Ba8Sr4ZnGa8O26 (P212121); ML-r2SCAN meta-GGA; predicted electronic band gap 3.0 eV
InGeO (Imma, No. 74); ML-r2SCAN meta-GGA; predicted electronic band gap 0.0 eV
magnesium hafnium indium boride (MgHfInB3) (R-3m, No. 166); ML-r2SCAN meta-GGA; predicted electronic band gap 0.0 eV
Ce3V5Zn2Cu5Os3 (Pm, No. 6); ML-r2SCAN meta-GGA; predicted electronic band gap 0.0 eV